Machine-learning estimates, not calculations

I4/mmm NbGa3(001) on Fm-3m HfB12(100); ML-predicted r2SCAN+rVV10; work of separation W_sep: 3.4 J/m^2
R-3m Ti5Al2C3(0001) on Fm-3m CeO2(110); ML-predicted r2SCAN+rVV10 (remark: this method failed a lab check: work of separation); work of separation W_sep: 3.44 J/m^2
P4_2/mnm RuO2(101) with a Fm-3m Rh2P(111) overlayer; ML-predicted r2SCAN+rVV10; work of separation W_sep: 1.82 J/m^2
Cmcm YGe3(010) with a Pm-3m ScPt3(110) overlayer; ML-predicted r2SCAN+rVV10; work of separation W_sep: 4.43 J/m^2